Approximate values from a learned model for known or invented materials

compound	space group	theory	result
Fe2Mg4Pd3Pt3	Cmmm	ML-DFT (r2SCAN)	E(lowest non-FM order) − E(FM) -3 meV per magnetic atom
N2NbSc	P6_3/mmc	ML-DFT (r2SCAN)	universal anisotropy index (5G_V/GR + KV/KR − 6) 0.0265
BiInNb2Pd2	I-42d	ML-DFT (r2SCAN)	density-of-states mass of conduction electrons 1.06 m_0
Mg8N36O3P18Sr4	I-43m	ML-DFT (r2SCAN)	r²SCAN bandgap excluding SOC 4.57 eV